The following values are all machine-learning estimates of the named functional's results, rather than calculations or measurements. Some random noise has been added.

In this work, the trap binding energy (last interstitial only, all species neutral, positive if trapped) for the dopant-decorated vacancy Sn3V in Si (Fd-3m) with the Cr_i defect attached at the surrogate HSE06 level is 2.2 eV.
As for the Fe(110)/rock salt-type TiN(001) interface after the addition of C at an areal density of 7.5 nm^-2 (remark: not checked against measurements), the work of separation with surrogate r2SCAN comes out at about 1.6 J/m2.
Method: surrogate HSE06; property: neutral binding energy (referenced to the two isolated neutral defects, positive if pairing is favoured); structure: the nearest-neighbour pair of a vacancy left by a missing Hf atom and Li at a site normally held by Hf in HfO2 (P21/c); value: about 0.0 eV.
For the relaxed film-substrate work of separation of the K(110)/MoC(10-11) (tungsten carbide structure) boundary decorated with N at a dose of 9.1e14 cm^-2 (remark: this method has passed no lab check, and failed one on pairs that react), surrogate r2SCAN+rVV10 yields about 2.0 J/m².
Question: For Ge on a host lattice site at the interface that Si(001) forms with LaSn3 (remark: an idealized interface), what is the interface segregation energy in surrogate r2SCAN? Answer: -0.4 eV.
Our surrogate HSE06 estimate of the binding energy (cost of moving the two defects far apart, all species neutral) for a single Cu interstitial in the first coordination shell of a single O interstitial in Ge (Fd-3m) is 0.5 eV.
Note that the surrogate r2SCAN work of adhesion (energy per area to part the interface into relaxed surfaces, leaving the impurity where the energy is lower) for Al3Sc(111) deposited over 9.7e14 N atoms per square centimetre on Ti-ended aluminium diboride-type TiB2(0001) (remark: not checked against measurements) is 3.2 J/m2.
Estimated interface segregation energy (referenced to the dopant inside the semiconductor, negative if the best interface site attracts it) for the Te-on-Si substitution at the PdSn3 (relaxed from COD 1536193)/Si(001) interface (remark: an idealized interface) (surrogate r2SCAN): -1.9 eV.
